Estimates for ideal, clean interfaces

Within estimated r2SCAN+rVV10, Mo(110) on a Ti-terminated Ti<sub>2</sub>AlC(0001) (211 MAX type) substrate (remark: this method has passed no lab check, and failed one on pairs that react) is found to have a separation work of 5.36 J/m².
hexagonal NiSb(10-11) covered by trigonal Ti<sub>2</sub>O(01-11) was studied in estimated r2SCAN+rVV10, where its ideal work of separation (W<sub>sep</sub>) equals 2.88 J/m².